1. Bi2MnGaSe5 (space group P4/mmm): ML-r2SCAN transport spin polarisation 47 %
2. BaGaPt$_{2}$Zn (space group I$\bar{4}$m2): ML-r2SCAN ratio of bulk to shear moduli (K/G) 4.03
3. Fe$_{3}$Nb$_{2}$Pd (space group P6$_{3}$/mmc): ML-r2SCAN interband part of Im ε(ω) at a photon energy of 3 eV 18.7
4. Ca$_{2}$GaRh$_{4}$Sn$_{3}$ (space group P$\bar{4}$m2): ML-r2SCAN elastic stiffness constant C$_{44}$ 24.5 GPa
5. Ni$_{5}$O$_{24}$P$_{6}$V (space group R3): ML-r2SCAN+U constant-volume specific heat capacity at 298 K 0.656 J/g·K
6. NPdZr$_{3}$ (space group Cmcm): ML-r2SCAN CIELAB lightness 78.4
7. Hf2GeSiO8 (space group I-4m2): ML-r2SCANh volume 10.5 Å³ per atom
8. NaSnO5As (space group Pna2_1): ML-HSE06 estimated smallest direct gap including spin–orbit coupling (SOC) 4.19 eV